material=MnSnAs$_{2}$, property=ML-estimated thermal conductivity k, value=4.1 W/(m K)